## BaTixGe1−xO3 (x = 0.5)–KTaO3 heterointerface (substrate: BaTi0.5Ge0.5O3(001))
an ML model of a dielectric-dependent hybrid + spin-orbit coupling results
remark: this method failed a lab check
CBO (KTaO3 relative to BaTi0.5Ge0.5O3): -0.77 eV

## CaxPb1−xZrO3 (x = 0.5)–KTaO3 heterointerface (substrate: SrZrO3(001))
an ML model of a dielectric-dependent hybrid + spin-orbit coupling results
remark: this method failed a lab check
CBO (KTaO3 relative to Ca0.5Pb0.5ZrO3): -1.62 eV

## Ba0.5Sr0.5TiO3/Sr0.5Pb0.5Zr0.25Ti0.75O3 on GdScO3(001)
an ML model of a dielectric-dependent hybrid + spin-orbit coupling results
remark: this method failed a lab check
CBO (Sr0.5Pb0.5Zr0.25Ti0.75O3 relative to Ba0.5Sr0.5TiO3): 0.00 eV

## PbSnxTi1−xO3 (x = 0.75)–LaAlxY1−xO3 (x = 0.5) heterointerface (substrate: LaGaO3(001))
an ML model of a dielectric-dependent hybrid + spin-orbit coupling results
remark: this method failed a lab check
CBO (LaAl0.5Y0.5O3 relative to PbSn0.75Ti0.25O3): 2.71 eV

## PbSnO3–Ba0.5Pb0.5Hf0.25Ti0.75O3 heterointerface (substrate: LaYO3(001))
an ML model of a dielectric-dependent hybrid + spin-orbit coupling results
remark: this method failed a lab check
CBO (Ba0.5Pb0.5Hf0.25Ti0.75O3 relative to PbSnO3): -0.11 eV

## β-Al0.25In0.25Ga1.5O3–β-(InxGa1−x)2O3 (x = 0.125) heterointerface (substrate: β-Al0.5In0.25Ga1.25O3(010))
an ML model of a dielectric-dependent hybrid + spin-orbit coupling results
remark: this method failed a lab check
CBO (β-In0.25Ga1.75O3 relative to β-Al0.25In0.25Ga1.5O3): -0.22 eV

## K0.5Ag0.5Ta0.75Nb0.25O3–Ba0.5Sr0.5Sn0.75Ge0.25O3 heterointerface (substrate: CaTiO3(001))
an ML model of a dielectric-dependent hybrid + spin-orbit coupling results
remark: this method failed a lab check
CBO (Ba0.5Sr0.5Sn0.75Ge0.25O3 relative to K0.5Ag0.5Ta0.75Nb0.25O3): -0.01 eV

## Ba0.5Ca0.5TiO3/CaSnO3 on GdScO3(001)
an ML model of a dielectric-dependent hybrid + spin-orbit coupling results
remark: this method failed a lab check
CBO (CaSnO3 relative to Ba0.5Ca0.5TiO3): 0.57 eV